Estimates, from a fitted model

Columns: ML-estimated volume per atom [Å³]; ML-estimated Young's modulus [GPa]; ML-estimated formation energy [eV atom⁻¹]
barium lithium iron oxide (BaLiFeO3) = 14.19, 110, -2.34
potassium cadmium aluminum selenide (KCd4Al5Se12) = 26.3, 43, -0.98
NdMgRh = 21.6, 69, -0.58
AgH8C2S2IN4 = 13.56, 13, -0.12
AsNa2 = 24.6, 36, -0.54
Li12Si4Ge3 = 15.99, 76, -0.30
Ni2Ge5Au3 = 16.32, 100, -0.12
Ta4GeS4 = 18.83, 140, -0.95
WAl = 15.21, 280, -0.12
Co3P15I2 (space group P21/c) = 18.31, 150, -0.31
Tl6Cd(TeO5)2 = 17.40, 53, -1.02
potassium nickel antimonide (K2NiSb2) = 31.2, 28, -0.43
Ge7Mn2O7S2 = 17.48, 60, -1.24
magnesium manganese oxide (Mg2MnO4) = 10.30, 200, -2.63
YCaSO = 17.57, 140, -2.89
potassium nickel arsenide (KNiAs) = 23.8, 43, -0.42
Fe2Ru15I2N8O = 12.54, 180, -0.01
P5H8SN2F4 = 12.97, 15, -0.78
SiAg2HgTe3S = 27.8, 33, -0.22
KBiSiO4 = 15.58, 76, -2.28
Cs2LiPIn6N6 = 18.43, 100, -0.21
K2NiP2S6 = 23.6, 26, -0.82
cesium potassium copper chloride (Cs2KCuCl6) = 30.2, 18, -1.69
barium samarium titanium oxide (BaSm2Ti3O10) = 12.72, 200, -3.54
dysprosium silver rhodium sulfide (DyAgRh2S5) = 18.56, 80, -0.95
Cr(GeS2)2 = 19.62, 65, -0.55
Cl6Li3Y (space group P21/c) = 21.5, 34, -2.33
RbPF4 = 18.17, 14, -2.86
Zn8As4Cl6O11 = 17.69, 46, -1.53
Si2Pt5 = 14.53, 180, -0.61
Li2NbO2F = 9.54, 180, -2.76
Pb2IOF = 24.0, 37, -1.45